Estimates for ideal, clean interfaces

ML-predicted r2SCAN+rVV10 gives a film of monoclinic BiO2 (111) on hexagonal GaN (10-10) a work of separation (WoS) of 1.98 J/m2.
ML-predicted r2SCAN+rVV10 predicts that a film of orthorhombic YSi (001) on rhombohedral SrCN2 (01-12) (remark: this method failed a lab check: work of separation) has a work of separation (WoS) of 1.1 J/m2.
ML-predicted r2SCAN+rVV10 predicts that a film of cubic SrTiO3 (110) on monoclinic HfSe3 (101) has a work of separation (WoS) of 0.4 J/m2.
ML-predicted r2SCAN+rVV10 gives a film of tetragonal NiF2 (110) on cubic GaN (100) a work of separation (WoS) of 2.49 J/m2.
ML-predicted r2SCAN+rVV10 predicts that a film of cubic LaZn (100) on hexagonal Ti2AlN (0001) has a work of separation (WoS) of 3.46 J/m2.
ML-predicted r2SCAN+rVV10 gives a film of tetragonal Ir3Si (001) on cubic BeSe (100) (remark: this method failed a lab check: work of separation) a work of separation (WoS) of 2.26 J/m2.
ML-predicted r2SCAN+rVV10 predicts that the interface between AgMg (110) and W5Si3-structured Mo5Si3 (101) (remark: this method has passed no lab check, and failed one on pairs that react) has an interfacial cleavage energy of 2.43 J/m2.
ML-predicted r2SCAN+rVV10 gives a film of orthorhombic ZrPtGe (100) on rhombohedral LaCuO3 (01-12) a work of separation (WoS) of 7.79 J/m2.